{"compound": "Ru2B3 deposited on c-BN(110)", "method": "ML-DFT (r2SCAN)", "interface energy [J/m²]": 3.82}